Calculated results with some random noise added

* monoclinic HfO2 (P21/c), complex formed by a substitutional N impurity at the O site and the H interstitial: approximate HSE06 (remark: the host may rearrange around N_O–H_i(+6); N_O–H_i(+6) may not be converged; the host may rearrange around N_O(+6); N_O(+6) may not be converged) binding energy (Fermi level at the host's own trapped hole's level, positive if bound) -1.18 eV